Surrogate-model predictions for materials that may not exist (not first-principles results).

[ML-DFT (r2SCAN)] Ti (space group P6_3/mmc), isolated Al solute atom: heat of solution from its element = -1.01 eV
[ML-r²SCAN+rVV10] Ba3SiBr2 (space group Fddd), (001) surface: ionization energy = 2.27 eV
[ML-HSE06 with spin–orbit coupling] Zn0.1875Cd0.4375Mg0.375S/Zn0.4375Cd0.5625S0.4375Se0.5625 heterostructure (substrate: ZnSe(001)) (remark: this method failed a lab check): electron barrier from the first layer into the second = -0.33 eV
[ML-DFT (LDA)] Sr2CuGe3 (space group Fmmm), (010) surface: surface energy = 1.17 J/m²
[ML-r²SCAN+rVV10] interface between W (110) and calcite-structured CaCO3 (10−14) (remark: this method failed a lab check): work of separation = 0.85 J/m²
[ML-HSE06 with spin–orbit coupling] Si0.34375Ge0.65625/Si0.6875Ge0.1875Sn0.125 on Si(001) (remark: this method failed a lab check): hole barrier from the first layer into the second = 0.04 eV
[ML-r²SCAN+rVV10] Pn-3m Cu2O(111) on Fm-3m Cu(111) (remark: this method failed a lab check): work of separation = 2.31 J/m²
[ML-HSE06 with spin–orbit coupling] AlSb/In0.9375Al0.0625As0.875Sb0.125 heterostructure (substrate: GaSb(001)) (remark: this method failed a lab check): hole barrier from the first layer into the second = 0.10 eV